Estimates for ideal, clean interfaces

ML-r2SCAN+rVV10 predicts that a NaF(100)/NaCl(100) junction has a work per unit area to separate the interface into two free surfaces of 0.26 J m⁻². ML-r2SCAN+rVV10 predicts that a VRh3(111)/NiSi2(110) junction has a work per unit area to separate the interface into two free surfaces of 4.25 J m⁻². ML-r2SCAN+rVV10 gives Fm-3m Yb(100) on Pm-3m VRh3(100) a work per unit area to separate the interface into two free surfaces of 3.25 J m⁻². ML-r2SCAN+rVV10 gives an YTaO4(001)/LiB3O5(210) junction a work per unit area to separate the interface into two free surfaces of 1.33 J m⁻². ML-r2SCAN+rVV10 predicts that a NbRu(101)/Bi2O2Te(103) junction (remark: this method failed a lab check: work of separation) has a work per unit area to separate the interface into two free surfaces of 2.51 J m⁻². ML-r2SCAN+rVV10 predicts that a CaPtO3(011)/KN3(001) junction has a work per unit area to separate the interface into two free surfaces of 1.09 J m⁻². ML-r2SCAN+rVV10 gives a DyH2(111)/CoSi(110) junction a work per unit area to separate the interface into two free surfaces of 2.12 J m⁻². ML-r2SCAN+rVV10 gives a Lu(10-10)/Na2PtO2(011) junction (remark: this method failed a lab check: work of separation) a work per unit area to separate the interface into two free surfaces of 1.4 J m⁻².